Estimates for ideal, clean interfaces

compound  functional  remark  W_sep [J m⁻²]
Pmmn TaNi3(010) on P-3m1 CaZn2As2(0001)  ML-r2SCAN+rVV10  this method failed a lab check: work of separation  2.6
film of Pt(001) on C(110) (diamond structure)  ML-r2SCAN+rVV10  this method failed its lab check  4.36
orthorhombic OsP2(010)/trigonal CaZn2P2(10-11) interface  ML-r2SCAN+rVV10  -  0.82
cubic BP(110)/hexagonal PbI2(0001) interface  ML-r2SCAN+rVV10  -  0.2
Rh(111) on Pd2Si(11−21) (Fe2P structure)  ML-r2SCAN+rVV10  this method has passed no lab check, and failed one on pairs that react  4.14
trigonal TiSe2(0001)/cuprite Cu2O(111) interface  ML-r2SCAN+rVV10  this method failed a lab check: work of separation  0.76
hexagonal HfB2(10-11)/orthorhombic BaPd(010) interface  ML-r2SCAN+rVV10  -  1.76
Ca(001) on Ti-ended Ti2SC(0001) (211 MAX structure)  ML-r2SCAN+rVV10  this method has passed no lab check, and failed one on pairs that react  1.88
Zn(0001) on Zr-ended CaZrO3(010) (orthorhombic perovskite structure)  ML-r2SCAN+rVV10  this method failed a lab check: a work of adhesion's change between two substrates  0.81
rhombohedral NiBr2(0001)/orthorhombic FeSe2(010) interface  ML-r2SCAN+rVV10  -  0.25
rhombohedral Pt3Te4(0001)/L-Mg2NF(001) interface  ML-r2SCAN+rVV10  this method failed a lab check: work of separation  0.49
P21/c MoO2(10-1) on Pm-3m ScRh3(110)  ML-r2SCAN+rVV10  -  2.32
α-Pt2Si(101)/rhombohedral CrI3(0001) interface  ML-r2SCAN+rVV10  this method failed a lab check: work of separation  0.89
orthorhombic PtSi(011)/hexagonal Ta4AlC3(0001) interface  ML-r2SCAN+rVV10  -  3.68
film of Sr(001) on Ta-terminated TaN(10−11) (tungsten carbide structure)  ML-r2SCAN+rVV10  this method has passed no lab check, and failed one on pairs that react  1.83
cubic ThN(100)/trigonal SrMg2N2(10-11) interface  ML-r2SCAN+rVV10  this method failed a lab check: work of separation  1.5